Output of a DFT surrogate for materials that may not exist (not simulated directly):

ML-DFT (r2SCAN) predicts that YSc3Al8 [P3m1, No. 156] has an energy of the lowest plasmon mode of 15.0 eV.

ML-DFT (r2SCAN) predicts that La4CaIn12 [Im-3m, No. 229] has an energy of the lowest plasmon mode of 11.6 eV.

ML-DFT (r2SCAN) gives Sc8PTe3S3 [P4/mmm, No. 123] an energy of the lowest plasmon mode of 17.6 eV.

ML-DFT (r2SCAN) gives Ba3Sn4Ga4 [P2/m] an energy of the lowest plasmon mode of 11.3 eV.

ML-DFT (r2SCAN) predicts that TcTe2 [C2/m, No. 12] has an energy of the lowest plasmon mode of 18.7 eV.

ML-r2SCAN+rVV10 gives Ca2La4As3O2 [I4/mmm, No. 139] an energy of the lowest plasmon mode of 11.4 eV.

ML-DFT (r2SCAN) gives AcPdIn [P-62m, No. 189] an energy of the lowest plasmon mode of 11.6 eV.

ML-DFT (r2SCAN) predicts that Zr2Zn3Al [R-3m, No. 166] has an energy of the lowest plasmon mode of 15.5 eV.